crystal, symmetry, system, method, remark, ΔH_f (E_F = E_VBM + E_g/2) [eV]
Au2ZnF8, "P21/c, #14", "substitutional bromine on the fluorine site (BrF), in the growth that favours it most", ML-r2SCAN with HSE06 band edges, further charges may be stable, 1.3
Ga4GeS4, "Pa-3, #205", "substitutional silicon on the gallium site (SiGa), in the growth that favours it most", ML-r2SCAN+rVV10 with HSE06 band edges, further charges may be stable, 0.5
ZnCd2Te2Se, "Cmc21, #36", "substitutional indium on the cadmium site (InCd), in the growth that favours it most", ML-r2SCAN+rVV10 with HSE06 band edges, further charges may be stable, 0.0
WSeO6, "Amm2, #38", "interstitial tungsten (W_i), in the growth that favours it most", ML-r2SCAN with HSE06 band edges, further charges may be stable, 1.1